Machine-learning estimates, not calculations

Task: estimate the ML-estimated r2SCAN+rVV10 result for a hexagonal TiSe(10$\bar{1}$0)/tetragonal Ir$_3$Si(110) stack.
Answer: ideal work of separation 3.77 J m⁻²

Q: What does ML-estimated r2SCAN+rVV10 give for a hexagonal NiAs(10$\bar{1}$0)/tetragonal CaWO$_4$(001) stack (remark: this method failed a lab check: work of separation)?
A: The ideal work of separation is 0.31 J m⁻².

Task: estimate the ML-estimated r2SCAN+rVV10 result for a tetragonal V$_5$Si$_3$(100)/monoclinic Sc$_2$Si$_2$O$_7$(010) stack (remark: this method failed a lab check: work of separation).
Answer: ideal work of separation 2.04 J m⁻²

Task: estimate the ML-estimated r2SCAN+rVV10 result for an orthorhombic Nb$_2$C(100)/orthorhombic GeF$_2$(100) stack (remark: this method failed a lab check: work of separation).
Answer: ideal work of separation 3 J m⁻²